Re₂SnO₈ (P-3m1, trigonal) by ML-r2SCAN+U+rVV10 shifted to the HSE06 gap → no(589 nm) 2.17